Machine-learning estimates for known or invented materials (not calculations)

Formula; Functional; Remark; Threshold voltage shift ΔVth [V]
amorphous SiO2/HfO2 with an oxide layer of 75% Po and 25% Nb; ML-DFT (r2SCAN); "a learned potential made the glass; this method failed a lab check; the HfO2 is largely crystalline"; -0.855